Machine-learning estimates, not calculations

compound & functional & remark & result \\
\hline
CuS(0001) on cubic ZnS(110) & ML-r²SCAN+rVV10 & this method failed a lab check: work of separation & work per unit area to separate the interface into two free surfaces 0.56 J m-2 \\
TaSi₂(101̄1) covered by Os(0001) & ML-r²SCAN+rVV10 & this method has passed no lab check, and failed one on pairs that react & reversible work per unit area to separate the interface into two free surfaces 4.43 J m-2 \\
LaZn(100) on DyH₂(111) & ML-r²SCAN+rVV10 & - & work per unit area to separate the interface into two free surfaces 1.47 J m-2 \\
SiTe₂(101̄0) on PtTe(0001) & ML-r²SCAN+rVV10 & - & work per unit area to separate the interface into two free surfaces 0.33 J m-2 \\